formula & symmetry & method & electron-phonon resistivity at 300 K [uOhm cm] \\
\hline
Ag1 Nb5 S4 Sb1 Se2 & P4122, #91 & ML-r²SCAN & 194 \\